# ML estimates

intermetallic La14YBi in P4/mmm by ML-DFT (r2SCAN) => interband ε_2 at 1 eV 57
La2NbN3 (lanthanum niobium nitride) in Immm by ML-DFT (r2SCAN) => interband ε_2 at 1 eV 11.0
ordered Hf0.5Zr0.5Se0.5S0.5 in P-3m1 by ML-DFT (r2SCAN) => interband ε_2 at 1 eV 36.8
CuSe (copper selenide) in P63/mmc by ML-DFT (r2SCAN) => interband ε_2 at 1 eV 6.1
AmOI in P4/nmm by ML-r²SCAN+rVV10 => interband ε_2 at 1 eV 1.48
Np2AlIn4Ga3 in P-4m2 by ML-DFT (r2SCAN) => interband ε_2 at 1 eV 47.5
intermetallic Y2Zn2Cu in Cmc21 by ML-DFT (r2SCAN) => interband ε_2 at 1 eV 43.8
Au3Cu4As in Cmmm by ML-DFT (r2SCAN) => interband ε_2 at 1 eV 45.2
Ti4WSi3 (titanium tungsten silicide) in I4/mcm by ML-DFT (r2SCAN) => interband ε_2 at 1 eV 33.8
TaZrSiC in C2 by ML-DFT (r2SCAN) => interband ε_2 at 1 eV 27.5
intermetallic NdAuRh in P-62m by ML-DFT (r2SCAN) => interband ε_2 at 1 eV 34.2
intermetallic Zr2LiCo in P321 by ML-DFT (r2SCAN) => interband ε_2 at 1 eV 40.9
Sr2Mn6InP (strontium manganese indium phosphide) in R-3m by ML-DFT (r2SCAN) => interband ε_2 at 1 eV 25.7
intermetallic La2Zn3Ga5 in P-4m2 by ML-DFT (r2SCAN) => interband ε_2 at 1 eV 40.4
Ca2In5Si (calcium indium silicide) in Pbam by ML-DFT (r2SCAN) => interband ε_2 at 1 eV 57
intermetallic Ba2Cu5Ag5 in P6/mmm by ML-DFT (r2SCAN) => interband ε_2 at 1 eV 28.6